Task: estimate the ML-r2SCAN result for Sr5La6Ti10Au4 [Cmmm].
Answer: electronic DOS at the Fermi energy 0.84 per eV per atom